Values estimated by a neural network for known or invented materials.

Formula & Theory & Remark & Result \\
\hline
amorphous Si58H30O12 at 2.176 g/cm³ & ML-r²SCAN & a learned potential made the glass & static dielectric constant 10.5 \\
Zn₀.₃₇₅Mg₀.₆₂₅Se₀.₆₂₅Te₀.₃₇₅/MgS₀.₁₂₅Se₀.₆₂₅Te₀.₂₅, strained to Zn₀.₁₂₅Cd₀.₈₇₅Se (001) & ML-HSE06+SOC & this method failed a lab check & hole barrier from the first layer into the second 0.38 eV \\